Answer: the room-temperature ML-estimated Debye temperature of NiSeY is 312 K.